Values estimated by a neural network for materials that may not exist (not first-principles results).

At the ML-r²SCAN with HSE06 band edges level, a lead-site vacancy (VPb) in Pb4Lu2O7 [P1, No. 1] (under the most favorable growth conditions for the defect) (remark: further charges may be stable) shows a formation energy with the Fermi level at midgap of 1.4 eV.